Within ML-r2SCAN+rVV10 shifted to the HSE06 gap, the cesium scandium manganese sulfide CsScMnS<sub>3</sub> (Cmcm, orthorhombic) is found to have a long-wavelength Δn of 0.211.
Within ML-r2SCAN shifted to the HSE06 gap, the potassium copper silver fluoride K<sub>23</sub>Cu<sub>8</sub>AgF<sub>48</sub> (Immm, orthorhombic) is found to have a long-wavelength Δn of 0.028.
the silver chromium tin sulfide AgCrSnS<sub>4</sub> (Pm, monoclinic) was studied in ML-r2SCAN shifted to the HSE06 gap, where its long-wavelength Δn equals 0.132.
Within ML-r2SCAN shifted to the HSE06 gap, the lutetium tungsten oxide Lu<sub>2</sub>W<sub>4</sub>O<sub>15</sub> (P2<sub>1</sub>/c, monoclinic) is found to have a long-wavelength Δn of 0.0272.
Sr3FeMoO7 (I4mm) was studied in ML-r2SCAN+U shifted to the HSE06 gap, where its long-wavelength Δn equals 0.091.
the calcium titanium iridium oxide Ca<sub>4</sub>Ti<sub>3</sub>IrO<sub>12</sub> (P4/m, tetragonal) was studied in ML-r2SCAN shifted to the HSE06 gap, where its long-wavelength Δn equals 0.149.
Within ML-r2SCAN+rVV10 shifted to the HSE06 gap, C<sub>11</sub>H<sub>10</sub>Cl<sub>2</sub>O<sub>3</sub> (P2<sub>1</sub>/m, monoclinic) is found to have a long-wavelength Δn of 0.31.
the cadmium palladium fluoride Cd<sub>2</sub>PdF<sub>6</sub> (P4<sub>2</sub>/mnm, tetragonal) was studied in ML-r2SCAN shifted to the HSE06 gap, where its long-wavelength Δn equals 0.0264.
C<sub>6</sub>H<sub>18</sub>Cl<sub>2</sub>N<sub>2</sub>O<sub>2</sub>Zn (P2<sub>1</sub>, monoclinic) was studied in ML-r2SCAN+rVV10 shifted to the HSE06 gap, where its long-wavelength Δn equals 0.0253.
the plutonium scandium cobalt chloride PuScCo<sub>2</sub>Cl<sub>12</sub> (C2, monoclinic) was studied in ML-r2SCAN+rVV10 shifted to the HSE06 gap, where its long-wavelength Δn equals 0.137.
Ge<sub>12</sub>H<sub>14</sub>O<sub>6</sub> (P2<sub>1</sub>/c, monoclinic) was studied in ML-r2SCAN+rVV10 shifted to the HSE06 gap, where its long-wavelength Δn equals 0.095.
SrBi10O14F4 (P-1) was studied in ML-r2SCAN shifted to the HSE06 gap, where its long-wavelength Δn equals 0.063.
Within ML-r2SCAN+rVV10 shifted to the HSE06 gap, YSeBr<sub>7</sub> (P4<sub>2</sub>2<sub>1</sub>2, tetragonal) is found to have a long-wavelength Δn of 0.046.
Within ML-r2SCAN+rVV10 shifted to the HSE06 gap, RbFSe<sub>3</sub> (P-1, triclinic) is found to have a long-wavelength Δn of 0.95.
Within ML-r2SCAN+U shifted to the HSE06 gap, Mn4NiPbO8 (P1) is found to have a long-wavelength Δn of 0.157.
Within ML-r2SCAN+rVV10 shifted to the HSE06 gap, the sodium thallium cerium selenide NaTl<sub>3</sub>Ce<sub>2</sub>Se<sub>6</sub> (C2/m, monoclinic) is found to have a long-wavelength Δn of 0.133.